The (112) surface of SnCuAuIn (I-4m2) was studied in ML-RPBE, where its E_ads(H) from RPBE equals 0.23 eV. Within ML-r2SCAN+rVV10, a neutral F vacancy in SnAsO3F (P21/c) (F-rich) is found to have a defect formation enthalpy ΔHf of 4.32 eV.